Estimated by a model fitted to DFT

Q: What does ML-predicted HSE06 give for B on Al's site next to Ga on N's site in wurtzite AlN (remark: shallow levels aren't counted)?
A: The +4/+2 ionization level above the VBM is 1.05 eV.

Task: estimate the ML-predicted HSE06 result for La on Hf's site next to S on O's site in ferroelectric orthorhombic HfO2 (remark: shallow levels aren't counted).
Answer: +1/-1 charge-state transition energy above the VBM 2.27 eV